Values estimated by a neural network for known or invented materials (not first-principles results).

Task: estimate the ML-r²SCAN+rVV10 result for La$_{2}$Ca$_{3}$Sb$_{4}$ in No. 14.
Answer: bulk modulus 47 GPa

Q: What does ML-r²SCAN+rVV10 give for ordered Sn$_{2}$Sb$_{0.5}$As$_{0.5}$ in No. 2?
A: The bulk modulus is 48 GPa.

Q: What does ML-r2SCAN give for Sr2IrTeO6 in C2/m?
A: The bulk modulus is 134 GPa.

Q: What does ML-r2SCAN give for Ca4ScMo3N8 in C2/m?
A: The bulk modulus is 174 GPa.

Task: estimate the ML-r2SCAN result for DyHgGa$_{3}$ in No. 221.
Answer: bulk modulus 74 GPa

Task: estimate the ML-r2SCAN result for La$_{3}$Fe$_{4}$In$_{4}$ in No. 217.
Answer: bulk modulus 66 GPa

Q: What does ML-r²SCAN+U give for Na$_{2}$NiU$_{2}$(C$_{2}$O$_{4}$)$_{6}$·4H$_{2}$O in No. 2?
A: The bulk modulus is 39 GPa.

Q: What does ML-r2SCAN give for Zr$_{2}$Ga$_{4}$Ru$_{9}$Pt$_{6}$Rh$_{5}$ in No. 166?
A: The bulk modulus is 255 GPa.

Q: What does ML-r²SCAN+rVV10 give for Ba$_{4}$Gd$_{4}$MnBiO$_{15}$ in No. 15?
A: The bulk modulus is 122 GPa.

Q: What does ML-r2SCAN give for SrCa$_{3}$Be$_{16}$C$_{4}$N$_{8}$ in No. 21?
A: The bulk modulus is 157 GPa.

Q: What does ML-r2SCAN give for Sn2Ge in Cc?
A: The bulk modulus is 49 GPa.

Task: estimate the ML-r2SCAN result for Ca$_{4}$Ti$_{8}$ZnCu$_{3}$Ir$_{2}$ in No. 44.
Answer: bulk modulus 80 GPa

Q: What does ML-r2SCAN give for Ca$_{4}$RhAu$_{3}$ in No. 25?
A: The bulk modulus is 54 GPa.

Q: What does ML-r2SCAN give for HfV26C27 in Fm-3m?
A: The bulk modulus is 317 GPa.

Q: What does ML-r²SCAN+rVV10 give for H33C23N7O8 in P-1?
A: The bulk modulus is 16 GPa.

Q: What does ML-r2SCAN give for Hf$_{2}$NiAl$_{8}$ in No. 123?
A: The bulk modulus is 118 GPa.